Approximate values: calculated results with some random noise added.

Note that the approximate r²SCAN (VASP, relaxed) E_seg relative to the bulk for Ga substituting for Si on the film side of the interface between Si and amorphous Zr0.50Si0.50 (sample 1, site 1, coordinated by 2 Zr and 3 Si) is about -1.12 eV.
The E_seg relative to the bulk obtained with approximate HSE06 + SOC for Sb for Si in plane 2 (site 4, with 3 Ti and 2 Si as neighbours) at a contact of amorphous Ti0.50Si0.50 on Si, sample 11 is -1.7 eV.
With exchange and correlation described by approximate r²SCAN (VASP, relaxed, spin orbit: False), the E_seg relative to the bulk for Sb for Si in the film (site 2, with 5 Ti, 2 Ge and 1 Si as neighbours) at a contact of amorphous Ti0.50(Si,Ge)0.50 on Si0.5Ge0.5, sample 22 is -1.0 eV.
As for S replacing Ge in layer 3 at an amorphous Ti0.62(Si,Ge)0.38 contact to Si0.5Ge0.5 (sample 3, site 3, nearest neighbours: 1 Ti, 1 Ge, 2 Si), the E_seg relative to the bulk with approximate r²SCAN (VASP, relaxed) comes out at about -2.0 eV.
Our approximate r²SCAN (VASP, relaxed, force limit: 0.01, spin orbit: False) estimate of the E_seg relative to the bulk for substitutional Sn on Si site 1 (4 Si neighbors) in the film of the amorphous Ti0.33Si0.67/Si contact (sample 3) is -0.33 eV.
The approximate HSE06 + SOC value of the E_seg relative to the bulk for Si-site Sn at the junction of amorphous Hf0.50Si0.50 with Si (sample no. 3, layer 1, site no. 2, local environment: 3 Hf, 3 Si) is about 0.09 eV.
What does approximate HSE06 + SOC give for the E_seg relative to the bulk of a-Mo0.33Si0.67/Si (contact sample 3, dopant: Sb_Si, plane 5, site 1, NN: 4 Si)? -0.7 eV.
What does approximate r²SCAN (VASP, relaxed) give for the E_seg relative to the bulk of Al for Si in plane 2 (site 3, with 4 Si as neighbours) at a contact of amorphous Ti0.33Si0.67 on Si, sample 1? about -1.4 eV.
With approximate HSE06 + SOC, the E_seg relative to the bulk for Si-site Al at the junction of amorphous Ti0.50Si0.50 with Si (sample no. 7, layer 2, site no. 2, local environment: 1 Ti, 4 Si) is -1.0 eV.
For a-Ni0.50Si0.50/Si (contact sample 4, dopant: B_Si, plane 3, site 1, NN: 4 Si), the E_seg relative to the bulk expected from approximate r²SCAN (VASP, relaxed) is about -0.14 eV.
The E_seg relative to the bulk that approximate HSE06 + SOC assigns to the Si0.5Ge0.5/amorphous Ti0.50(Si,Ge)0.50 interface (sample 13) with Sn in place of Si at site 1 of layer 3 (neighboring atoms: 1 Ge and 3 Si) is -0.22 eV.
The E_seg relative to the bulk that approximate HSE06 + SOC (Ansatz) assigns to the gallium impurity occupying germanium site 5 in plane 3, surrounded by 2 Ge and 2 Si, at an amorphous Ti0.50(Si,Ge)0.50 contact on Si0.5Ge0.5 (wide sample 7) is about -0.3 eV.
